Approximate values from a learned model:

CoGe2F6 (No. 15) by ML-r²SCAN+U -> CBM effective mass 9.0 m₀
Sm2Nb2GeBi6O18 (No. 14) by ML-r2SCAN -> CBM effective mass 0.93 m₀
AgCdBrCl2 (No. 123) by ML-r²SCAN+rVV10 -> CBM effective mass 0.260 m₀
RbKNaGaF6 (No. 166) by ML-r2SCAN -> CBM effective mass 0.55 m₀